a-SiAsSbSe (atomic ratio Si:As:Sb:Se = 52:32:4:12) by ML-hybrid DFT (HSE06) (remark: a learned potential made the glass) => predicted energy gap excluding band tails 1.90 eV
a-Si–Al–Sr–O (29.6 at.% Si, 3.4 at.% Al, 1.4 at.% Sr and 65.6 at.% O) by ML-DFT (r2SCAN) (remark: a learned potential made the glass) => predicted band gap including tail states 4.82 eV
a-TaGeSbTeS (atomic ratio Ta:Ge:Sb:Te:S = 21:23:4:39:13) by ML-r2SCAN+D3 (remark: a learned potential made the glass) => predicted energy gap excluding band tails 1.39 eV
a-Si–Sc–Y–O (20.1 at.% Si, 14.4 at.% Sc, 1.4 at.% Y and 64 at.% O) by ML-hybrid DFT (HSE06) (remark: a learned potential made the glass) => predicted band gap including tail states 5.61 eV
amorphous Mg17Ga4Ge79 by ML-r2SCAN+D3 (remark: a learned potential made the glass) => predicted energy gap excluding band tails 1.56 eV
a-SbTe (atomic ratio Sb:Te = 36:64) by ML-hybrid DFT (HSE06) (remark: a learned potential made the glass) => predicted energy gap excluding band tails 1.16 eV
a-SiTeSe (atomic ratio Si:Te:Se = 22:45:33) by ML-hybrid DFT (HSE06) (remark: a learned potential made the glass) => predicted energy gap excluding band tails 1.89 eV
a-Si–Al–Sc–O (29.93 at.% Si, 3.4 at.% Al, 0.68 at.% Sc and 65.99 at.% O) by ML-hybrid DFT (HSE06) (remark: a learned potential made the glass) => predicted band gap including tail states 6.19 eV
amorphous Ga79Sc21 oxide by ML-hybrid DFT (HSE06) (remark: a learned potential made the glass) => predicted band gap including tail states 4.36 eV
a-Al–Si–La–O (22.5 at.% Al, 12.7 at.% Si, 2.2 at.% La and 62.5 at.% O) by ML-DFT (r2SCAN) (remark: a learned potential made the glass) => predicted band gap including tail states 4.26 eV
amorphous Si70Ti30 oxynitride with 40% N by ML-hybrid DFT (HSE06) (remark: a learned potential made the glass) => predicted band gap including tail states 2.95 eV
a-SiAsTeSe (atomic ratio Si:As:Te:Se = 9:30:33:28) by ML-r2SCAN+D3 (remark: a learned potential made the glass) => predicted energy gap excluding band tails 1.35 eV
amorphous Si52As10S30Se8 by ML-r2SCAN+D3 (remark: a learned potential made the glass) => predicted energy gap excluding band tails 1.89 eV
a-GaGeAsTeSe (atomic ratio Ga:Ge:As:Te:Se = 12:7:22:12:47) by ML-r2SCAN+D3 (remark: a learned potential made the glass) => predicted energy gap excluding band tails 1.47 eV
amorphous Ge21Po68Te11 by ML-hybrid DFT (HSE06) (remark: a learned potential made the glass) => predicted energy gap excluding band tails 1.23 eV
amorphous Mg55Ga26Ta10Ti9 oxide by ML-hybrid DFT (HSE06) (remark: a learned potential made the glass) => predicted band gap including tail states 4.62 eV
amorphous As26Sb14S60 by ML-r2SCAN+D3 (remark: a learned potential made the glass) => predicted energy gap excluding band tails 1.96 eV
a-GaGeTeS (atomic ratio Ga:Ge:Te:S = 9:48:9:34) by ML-r2SCAN+D3 (remark: a learned potential made the glass) => predicted energy gap excluding band tails 1.38 eV
a-GeSiSe (atomic ratio Ge:Si:Se = 24:19:57) by ML-r2SCAN+D3 (remark: a learned potential made the glass) => predicted energy gap excluding band tails 1.85 eV
a-GaSiSeS (atomic ratio Ga:Si:Se:S = 7:26:54:13) by ML-hybrid DFT (HSE06) (remark: a learned potential made the glass) => predicted energy gap excluding band tails 2.84 eV
amorphous Si72Al28 oxynitride with 19% N by ML-DFT (r2SCAN) (remark: a learned potential made the glass) => predicted band gap including tail states 3.97 eV
a-Si–La–O (19.8 at.% Si, 16.2 at.% La and 64 at.% O) by ML-DFT (r2SCAN) (remark: a learned potential made the glass) => predicted band gap including tail states 4.56 eV
a-GaGeAsSeS (atomic ratio Ga:Ge:As:Se:S = 12:17:24:32:15) by ML-r2SCAN+D3 (remark: a learned potential made the glass) => predicted energy gap excluding band tails 1.62 eV
a-GaGeSiS (atomic ratio Ga:Ge:Si:S = 10:42:3:45) by ML-hybrid DFT (HSE06) (remark: a learned potential made the glass) => predicted energy gap excluding band tails 1.95 eV
amorphous Sc68Ga32 oxide by ML-hybrid DFT (HSE06) (remark: a learned potential made the glass) => predicted band gap including tail states 4.83 eV
a-SbTe (atomic ratio Sb:Te = 7:93) by ML-hybrid DFT (HSE06) (remark: a learned potential made the glass) => predicted energy gap excluding band tails 1.06 eV
amorphous Mg34Sb35Sc24Ti7 oxynitride with 31% N by ML-DFT (r2SCAN) (remark: a learned potential made the glass) => predicted band gap including tail states 2.36 eV
a-Si–Y–Mg–La–O (18.1 at.% Si, 8.7 at.% Y, 7.2 at.% Mg, 3.8 at.% La and 62.2 at.% O) by ML-DFT (r2SCAN) (remark: a learned potential made the glass) => predicted band gap including tail states 4.52 eV
amorphous Ti38La32Sc30 oxide by ML-hybrid DFT (HSE06) (remark: a learned potential made the glass) => predicted band gap including tail states 4.58 eV
amorphous Si92Sr8 oxide by ML-DFT (r2SCAN) (remark: a learned potential made the glass) => predicted band gap including tail states 4.56 eV
a-Sc–Ti–O–N (28.9 at.% Sc, 11.2 at.% Ti, 47.9 at.% O and 12 at.% N) by ML-hybrid DFT (HSE06) (remark: a learned potential made the glass) => predicted band gap including tail states 3.57 eV
a-Si–Ta–Y–O–N (14.9 at.% Si, 13.5 at.% Ta, 7.1 at.% Y, 45.2 at.% O and 19.4 at.% N) by ML-DFT (r2SCAN) (remark: a learned potential made the glass) => predicted band gap including tail states 2.81 eV